Approximate values from a learned model for materials that may not exist (not calculations)

BaGaPt in P4/nmm by ML-r2SCAN => K_0 39 GPa
TlNaTiOF6 in Cmc21 by ML-r2SCAN => K_0 41 GPa
NiAuSn in P4/nmm by ML-r2SCAN => K_0 124 GPa
VNi2S4 in C2/m by ML-r2SCAN => K_0 91 GPa
Zr2CoGa3 in Cm by ML-r2SCAN => K_0 124 GPa
Li5H3NOMo in P21/c by ML-r2SCAN+rVV10 => K_0 60 GPa
Na3Mn2Al3O8 in R-3m by ML-r2SCAN+U => K_0 137 GPa
Ag3Bi2GeTe6 in Pnma by ML-r2SCAN+rVV10 => K_0 47 GPa